At the ML-r²SCAN+rVV10 level, Na4Ge2Te5 in P-4n2 (at 300 K) shows a lattice thermal conductivity of 0.5 W/(m K).
According to ML-r²SCAN+U, Na2BaCuV2O8 in P-3 has an elastic constant (C12) of 53 GPa.